## nickel monoboride (010) [Cmcm]/zirconium nitride (100) [Fm-3m] interface
ML-r2SCAN+rVV10 results
Φ(NiB) − Φ(ZrN): 3.00 eV

## Sr15Sn7Mo2O35 (space group Pna21)
ML-DD-r2SCANH with spin-orbit coupling results
minimum direct energy gap less the fundamental gap with the dielectric-dependent hybrid DD-r²SCANH: 0.018 eV

## LaCaAuAg (space group Amm2, No. 38)
ML-r2SCAN results
reflectance at 550 nm: 52.2 %

## SiHg5Se3 (space group P1, No. 1)
ML-r2SCAN+rVV10 results
imaginary relative permittivity (2nk) at 633 nm: 13.3

## P42/nmc ZrO2(101) on Pmn21 Ag3PSe4(010)
ML-r2SCAN+rVV10 results
interfacial dipole shift: -0.07 eV

## BaSbF7 (space group P-1, No. 2)
ML-r2SCAN results
density-of-states mass m_d* for holes: 12.4 m_0

## SmCrS3 (space group Pnma, No. 62), evaluated at temperature T = 300 K
ML-r2SCAN results
phonon frequency below which 90% of the heat is carried: 175 cm-1

## neodymium monotelluride (100) [Fm-3m]/titanium monosilicide (110) [Pnma] interface
ML-r2SCAN+rVV10 results
Φ(NdTe) − Φ(TiSi): -0.96 eV

## TiTa2W (space group P4/mmm, No. 123)
ML-r2SCAN results
unscreened Drude plasma energy: 5.56 eV

## molybdenum disulfide (0001) [R3m]/iron borate (10-14) [R-3c] heterojunction, lattice match 2
ML-r2SCAN+rVV10 with HSE06 band edges results
ΔE_c (MoS2 relative to FeBO3): 0.09 eV

## La4Al (space group I4/m, No. 87)
ML-r2SCAN results
A^U: 0.68

## ZrScTa3NbRu6 (space group P-1)
ML-r2SCAN results
Im ε_inter at ħω = 0.5 eV: 70